Machine-learning estimates, not calculations

When the Ni_Al-S_O complex in α-Al2O3 is calculated with ML-estimated HSE06, the binding energy (attraction positive) for Ni_Al(+1) + S_O(+2) → Ni_Al–S_O(+3) is 2.01 eV.
We ran ML-estimated HSE06 on an Al_B substitution next to Ti at a B site in h-BN and found that its binding energy (positive if they attract) (Fermi level at the valence band's top) is 0.29 eV.
When P on Ge's site next to vanadium (V, which isn't a vacancy) on Si's site in zinc-blende SiGe (F-43m) (an ordered alloy) is calculated with ML-HSE06 hybrid DFT, the binding energy (positive if they attract) (P_Ge(+1) + vanadium_Si(0) → P_Ge–vanadium_Si(+1)) is 0.35 eV.
We ran ML-predicted HSE06 on I on O's site next to interstitial F in monoclinic HfO2 (remark: shallow levels aren't counted) and found that its location of ε(+6/+4) above the valence band edge is 0.45 eV.
When a nearest-neighbor pair of an extra, interstitial Na atom and substitutional Sb on the Si sublattice in 3C-SiC is calculated with surrogate HSE06, the energy gain upon Sb_Si(+1) + Na_i(+1) → Sb_Si–Na_i(+2) is -0.41 eV.
When the Zr_W-H_i complex in 2H-WSe2 (P63/mmc) is calculated with ML-predicted HSE06, the binding energy of the pair in charge state -1 is 1.12 eV.
We ran ML-r2SCAN on the 0 state of substitutional O on the As sublattice diffusing with a As vacancy in AlAs (F-43m) (zinc-blende) and found that its migration barrier is 2.61 eV.
When the C_Al-Re_Al pair in rhombohedral LaAlO3 (R-3c) is calculated with ML-estimated HSE06, the stabilization energy of the pair in C_Al(+1) + Re_Al(+2) → C_Al–Re_Al(+3) is 0.28 eV.
We ran ML-predicted HSE06 on the Be_Zn-Ge_Zn complex in zinc-blende ZnSe (F-43m) and found that its neutral-state association energy is 0.19 eV.
When Re on Ga's site next to interstitial C in wurtzite GaN is calculated with surrogate HSE06, the binding energy (positive if they attract) (Re_Ga(+1) + C_i(0) → Re_Ga–C_i(+1)) is 1.41 eV.
When a nearest-neighbor pair of selenium substituting for oxygen and lutetium substituting for zinc in InGaZnO4 (P2/m) (an ordered alloy) is calculated with ML-predicted HSE06, the neutral complex dissociation energy is -0.06 eV.
When substitutional Zn on the Mo site and Ag substituting for Mo side by side in bulk 2H-MoS2 is calculated with estimated HSE06, the neutral-state association energy is 0.92 eV.
When a pair made of sodium substituting for zirconium and a vanadium interstitial defect in zircon (ZrSiO<sub>4</sub>) is calculated with surrogate DFT-HSE06 (remark: shallow levels aren't counted), the (1−/2−) double acceptor level below the conduction band is 1.58 eV.
We ran ML-predicted HSE06 on an extra, interstitial chromium atom beside substitutional iron on the gallium sublattice in β-Ga2O3 (C2/m) (remark: shallow levels aren't counted) and found that its charge transition level (+3/+2) below the conduction band minimum is 2.82 eV.
When the interstitial Ag atom in charge state +1 in cuprite Cu2O is calculated with surrogate HSE06, the migration barrier is 0.29 eV.
When As on the N sublattice directly beside Si substituting for Al in 2H-AlN is calculated with surrogate HSE06 (remark: shallow levels aren't counted), the transition level for +1/-1 relative to the VBM is 5.07 eV.
We ran estimated HSE06 on Ag on Zr's site next to interstitial Mn in baddeleyite (ZrO2) and found that its neutral-state association energy is 6.25 eV.
We ran estimated HSE06 on the La_Ge-V_Ge complex in rutile GeO2 and found that its binding energy (positive if they attract) (La_Ge(+1) + v_Ge(0) → La_Ge–v_Ge(+1)) is 3.06 eV.
When the first-neighbour pair formed by an interstitial Be atom and the Sn_Si substitutional defect in alpha-quartz SiO2 is calculated with ML-HSE06 (remark: shallow levels aren't counted), the +1/0 level relative to the VBM is 4.67 eV.
When an extra Cl atom between lattice sites next to the B_C substitutional defect in C (Fd-3m) is calculated with ML-predicted HSE06 (remark: shallow levels aren't counted), the charge transition level (+1/0) below the conduction band minimum is 5.27 eV.
We ran ML-predicted HSE06 on a nearest-neighbor pair of Zn in place of one W atom and Re replacing a W atom in 2H-WS2 (P63/mmc) (remark: shallow levels aren't counted) and found that its location of ε(-1/-2) above the valence band edge is 0.99 eV.
We ran ML-HSE06 on Be on Zn's site next to a vacancy of S in zinc-blende ZnS (F-43m) and found that its pair binding energy (Be_Zn(0) + v_S(-2) → Be_Zn–v_S(-2)) is -0.03 eV.
We ran ML-predicted HSE06 on migration of interstitial Si in Y2O3 (Ia-3) (bixbyite, charge -2) and found that its migration barrier is 1.73 eV.
When Sn substituting for La adjacent to the Hf-on-La substitution in hexagonal La2O3 is calculated with ML-estimated HSE06 (remark: shallow levels aren't counted), the transition level above valence band (0/-2) is 4.7 eV.